* C12H26I2Br2O4Pd (P-1, no. 2): ML-r2SCAN+rVV10 conduction-band effective mass 9.1 m_0
* amorphous Ge35Sb14Si19Se20Te12: an ML model of a learned potential mass density 4.66 g/cc
* lithium zinc oxide (Li2Zn3O4) (I-43m, no. 217), 300 K: ML-r2SCAN lattice thermal conductivity κ_l in the absence of isotopic disorder 15.7 W/(m K)
* strontium yttrium manganese silicide (SrYMn4Si4) (P21/m, no. 11): ML-r2SCAN modulus of rigidity (G) 62 GPa
* lanthanum gallium nitride (LaGaN2) (P3121, no. 152): ML-HSE06 predicted energy band gap 3.54 eV
* LaScO3/SrGeO3 on LaScO3(001): an ML model of a dielectric-dependent hybrid + spin-orbit coupling (remark: this method failed a lab check) conduction band lineup (second layer measured from the first layer) -3.74 eV
* amorphous Si48Ta42Zr10 oxide: ML-r2SCAN+rVV10 (remark: a learned potential made the glass) mass density 4.79 g/cc
* HoPtAl (Pnma), Al and Pt on each other's sites, charge: 0: ML-r2SCAN close anti-site pair energy 1.70 eV
* V8Mo13Pb6O50 (P2221): ML-r2SCAN+U+rVV10 modulus of rigidity (G) 56 GPa
* melt-quenched amorphous Si0.77Bi0.23O1.89: ML-r2SCAN+rVV10 (remark: a learned potential made the glass) energy of formation -2.65 eV/atom
* SiO2/HfO2 (amorphous, oxide dipole layer with Tc/Sr = 75/25): ML-r2SCAN (remark: a learned potential made the glass; this method failed a lab check; the HfO2 is largely crystalline) V_th shift -0.530 V
* Ba2InSbTe5 (Cmc21), (110) surface: ML-r2SCAN valence band maximum below the vacuum level 4.76 eV
* bilayer BaB2S6: ML-r2SCAN+rVV10 (remark: this method failed a lab check) interlayer separation energy 0.341 J/m²
* amorphous Al60Sr20Si20 oxide: ML-r2SCAN+rVV10 (remark: a learned potential made the glass) modulus of elasticity in tension 91 GPa
* Si0.4375Ge0.5625/Al0.75Ga0.25As0.5P0.5 on Si0.9375Sn0.0625(001): ML-HSE06 + spin-orbit coupling (remark: this method failed a lab check) conduction band lineup (second layer measured from the first layer) -0.05 eV
* LaSeF (10-10) grown on cubic CdS (100), fit 2: ML-r2SCAN+rVV10 (remark: this method failed a lab check) work of interfacial separation 0.66 J/m²
* NbAs (101)/CrN (100): ML-r2SCAN+rVV10 with HSE06 band edges (remark: this method failed a lab check) electron injection barrier 0.47 eV
* SrS3O10 (P21/c, no. 14), (001) facet, from the bulk band edges: ML-HSE06 valence band maximum below the vacuum level 10.07 eV
* Sc12Ni7Sn3Pd3Rh2 (I4/mmm, no. 139): ML-r2SCAN plasma energy ħω_p 3.60 eV
* Fe4Ir (I4/m): ML-r2SCAN plasma energy ħω_p 5.15 eV
* NdCd (110)/cubic ZnS (100): ML-r2SCAN+rVV10 with HSE06 band edges (remark: this method failed a lab check; 4f levels left out) electron injection barrier 1.26 eV
* Mn (manganese) (P4132, no. 213), dilute-limit Mo incorporation: ML-r2SCAN dissolution energy from the elemental solute 0.25 eV
* BaCaAg intermetallic (P21/c, no. 14), (010) facet: ML-RPBE adsorption energy of atomic hydrogen at the GGA-RPBE level -0.50 eV
* Be2TeS (I-42d), Bi on S's site, in the growth that favours it most: ML-r2SCAN with HSE06 band edges (remark: further charges may be stable) defect formation enthalpy with the Fermi energy at midgap 2.08 eV